Mg5Ga2 in contact with AlN(0001)
functional: ML-r²SCAN with HSE06 band edges
remark: this method failed a lab check
barrier height Φ_Bn: 2.42 eV

Cu3Se2 in contact with Si(001), with segregated As
functional: ML-r²SCAN with HSE06 band edges
remark: this method failed a lab check
barrier height Φ_Bn: 0.33 eV

PtGa2 in contact with Si(110), with segregated Be
functional: ML-r²SCAN with HSE06 band edges
remark: this method failed a lab check
barrier height Φ_Bn: 0.69 eV

Y2Au in contact with GaN(10-10)
functional: ML-r²SCAN with HSE06 band edges
remark: this method failed a lab check
barrier height Φ_Bn: 0.94 eV